Surrogate-model predictions

ferroelectric orthorhombic hafnium dioxide, N_i–Y_Hf / ML-estimated DFT-HSE06 (remark: shallow levels aren't counted) / (0/−2) defect level below the bottom of the conduction band 3.3 eV
α-aluminium oxide, Ti_Al–Fe_Al / ML-estimated DFT-HSE06 (remark: shallow levels aren't counted) / (−2/−3) defect level above the top of the valence band 7.8 eV
ordered Hf0.5Zr0.5O2 [Pc, monoclinic], Si_Hf–Be_Hf, an ordered alloy / estimated DFT-HSE06 (remark: shallow levels aren't counted) / (+2/+1) defect level below the bottom of the conduction band 4.99 eV
wurtzite zinc(II) oxide, Cl_i–Ge_Zn / ML-estimated DFT-HSE06 / binding energy for p-type limit, E_F = E_v (> 0 is attractive) -1.07 eV